Estimates for ideal, clean interfaces

crystal & functional & remark & work of separation [J/m²] \\
\hline
Sn (100) on La-terminated La2SiO5 (010) (X1 oxyorthosilicate structure) & estimated r2SCAN+rVV10 & this method failed a lab check: a work of adhesion's change between two substrates & 0.71 \\
BaBr2 (101) [Pnma]/SnO2 (100) [P42/mnm] interface & estimated r2SCAN+rVV10 & - & 0.64 \\
HfMo2 (110) [Fd-3m]/Ir (110) [Fm-3m] interface & estimated r2SCAN+rVV10 & - & 6.81 \\
SrGa4 (112) [I4/mmm]/Ba2PdF6 (100) [Cmce] interface & estimated r2SCAN+rVV10 & this method failed a lab check: work of separation & 1.1 \\
Nb (110) [Im-3m]/Pb2ZrTiO6 (100) [I4mm] [perovskite (110)] interface & estimated r2SCAN+rVV10 & this method failed a lab check: work of separation & 2.9 \\
Cr5B3 (001) [I4/mcm]/Re (10-10) [P63/mmc] interface & estimated r2SCAN+rVV10 & - & 6.21 \\
PtSb (10-10) [P63/mmc]/Nb4AlC3 (0001) [P63/mmc] interface & estimated r2SCAN+rVV10 & - & 3.03 \\
P42/mnm CrO2(110) on R-3m Sr2NI(0001) & estimated r2SCAN+rVV10 & this method failed a lab check: work of separation & 0.55 \\
IrGe4 (10-11) [P3121]/Cu3AsS4 (110) [Pmn21] interface & estimated r2SCAN+rVV10 & this method failed a lab check: work of separation & 0.98 \\
Al (100) [Fm-3m]/Zr5Te4 (110) [I4/m] interface & estimated r2SCAN+rVV10 & - & 1.12 \\
FeCo (110) [Pm-3m]/CuGaTe2 (110) [I-42d] interface & estimated r2SCAN+rVV10 & this method failed a lab check: work of separation & 1.86 \\
YP (100) [Fm-3m]/SiSe2 (010) [Ibam] interface & estimated r2SCAN+rVV10 & this method failed a lab check: work of separation & 0.4 \\
NbPd3 (101) [I4/mmm]/Bi2Te2Se (0001) [R-3m] interface & estimated r2SCAN+rVV10 & this method failed a lab check: work of separation & 1.9 \\
Zn (10-10) [P63/mmc]/TiO2 (101) [I41/amd] interface & estimated r2SCAN+rVV10 & this method failed a lab check: work of separation & 0.53 \\
Zn (10-10) [P63/mmc]/ZrS2 (0001) [P-3m1] interface & estimated r2SCAN+rVV10 & this method failed a lab check: work of separation & 0.47 \\
Pb (001) on YAlO3 (010) (orthorhombic perovskite structure) & estimated r2SCAN+rVV10 & this method failed a lab check: a work of adhesion's change between two substrates & 1.11 \\
NbIr3 (111) [Pm-3m]/SnO2 (101) [P42/mnm] interface & estimated r2SCAN+rVV10 & this method failed a lab check: work of separation & 3.04 \\
Yb (100) [Fm-3m]/MgI2 (0001) [P-3m1] interface & estimated r2SCAN+rVV10 & this method failed a lab check: work of separation & 0.34 \\
Hf2Ge (112) [I4/mcm]/YbHg (111) [Pm-3m] interface & estimated r2SCAN+rVV10 & - & 2.63 \\
P63/mmc Lu(0001) on Pm-3m ScAl3(100) & estimated r2SCAN+rVV10 & - & 3.21 \\
Mg (0001) on Al-terminated AlB2 (0001) (aluminium diboride structure) & estimated r2SCAN+rVV10 & this method has passed no lab check, and failed one on pairs that react & 1.45 \\
ZrSi2 (010) [Cmcm]/LaAsTe (001) [Pnma] interface & estimated r2SCAN+rVV10 & this method failed a lab check: work of separation & 1.7 \\
Fe (110) [Im-3m]/ZrC (100) [Fm-3m] interface & estimated r2SCAN+rVV10 & - & 3.07 \\
NbC (100) [Fm-3m]/Co2FeAl (100) [Fm-3m] interface & estimated r2SCAN+rVV10 & - & 3.22 \\
P21/c Sr2B2O5(001) on Ia-3 Dy2O3(110) & estimated r2SCAN+rVV10 & - & 2.05 \\
Mg(0001) on PdSi(111) (MnP structure) & estimated r2SCAN+rVV10 & this method has passed no lab check, and failed one on pairs that react & 2.12 \\
Y2C (10-14) [R-3m]/LiGa (111) [Fd-3m] interface & estimated r2SCAN+rVV10 & - & 1.42 \\
AuZn (100) [Pm-3m]/NdS (100) [Fm-3m] interface & estimated r2SCAN+rVV10 & - & 1.61 \\
Co (10-10) [P63/mmc]/AgCuS (010) [Cmcm] interface & estimated r2SCAN+rVV10 & this method failed a lab check: work of separation & 2.2 \\
C2/m Pt3Si(10-1) on Cmcm HfGe2(010) & estimated r2SCAN+rVV10 & - & 3.4 \\
Im-3m K(111) on R-3m Ge4As2Te7(0001) & estimated r2SCAN+rVV10 & this method failed a lab check: work of separation & 0.84 \\
Fm-3m YN(100) on Pnma BaH2(011) & estimated r2SCAN+rVV10 & - & 0.74 \\